Surrogate-model predictions for materials that may not exist (not simulated directly):

With ML-r2SCAN+U, we obtain for Cu3HfO4 [C2/m] (remark: without LO-TO splitting) a highest Γ-point phonon frequency of 739 cm⁻¹. With ML-r2SCAN+U, we obtain for the (10-11) surface of Ca3Mg4Zn6Cd2F30 [P-31m] a VBM depth below vacuum of 8.19 eV. With ML-r2SCAN+rVV10, we obtain for R-3 ZnPtF6(01-12) on Cmcm MgTi2O5(023) (remark: this method failed a lab check) an interface separation energy of 0.72 J m-2. With ML-r2SCAN+rVV10, we obtain for the NiSeS3(H2S) homobilayer (remark: this method failed a lab check) a separation work of 0.316 J m-2. With ML-r2SCANh, we obtain for cubic Sr4SiAs4 [P-43n] a predicted band-gap energy of 1.89 eV. Calculations on a missing zinc atom (V_{Zn}) in stannite InZn2CuSe4 (optimal growth conditions for forming the defect) with ML-r2SCAN with HSE06 band edges (remark: further charges may be stable) yield a formation energy for E_F in the middle of the band gap of 0.90 eV. Calculations on Zr3Au2Ga4 [C2/m] with ML-DFT-r2SCAN yield a heat of formation of -0.63 eV/atom. With ML-DFT-r2SCAN, we obtain for an isolated Cu solute atom in bcc W a solution enthalpy referenced to the pure solute element of 1.63 eV. Calculations on a-Nb0.41Al0.33Ga0.2Ti0.06O1.94 with ML-r2SCAN with HSE06's shift (remark: a learned potential made the glass; this method failed a lab check) yield a predicted Tauc bandgap E_g of 4.34 eV. Calculations on hexagonal TiZrSi [P-62m] with ML-DFT-r2SCAN yield a r2SCAN plasma frequency of 2.53 eV. Calculations on a-Al0.91Sr0.09Ox with ML-DFT-r2SCAN (remark: a learned potential made the glass) yield a static k value of 8.8. With ML-DFT-HSE06, we obtain for trigonal RbAlS2O8 [P-3m1] an optical dielectric constant of 2.25.